These calculated values have been blurred a little, so none is exact

When the complex formed by an Y-on-Hf substitution and a C-on-O substitution in baddeleyite-type HfO2 is calculated with approximate HSE, the pairing energy (positive if bound) for Fermi level at the conduction band minimum is -0.8 eV.